Surrogate-model predictions

{"compound": "P63/mmc Be(0001) on P-3m1 CaMg2Sb2(0001)", "method": "surrogate r2SCAN+rVV10", "remark": "this method failed a lab check: work of separation", "ideal work of separation [J/m^2]": 0.99}
{"compound": "Pm-3n Nb3Pt (100)/Im-3m Na (100) interface", "method": "surrogate r2SCAN+rVV10", "ideal work of separation [J/m^2]": 1.45}
{"compound": "P63/mmc Ti2AlC (0001)/Pnma La2TiO5 (001) interface", "method": "surrogate r2SCAN+rVV10", "remark": "this method failed a lab check: work of separation", "ideal work of separation [J/m^2]": 2.43}
{"compound": "Fm-3m YSe (100)/P63mc CuI (10-10) interface", "method": "surrogate r2SCAN+rVV10", "remark": "this method failed a lab check: work of separation", "ideal work of separation [J/m^2]": 0.54}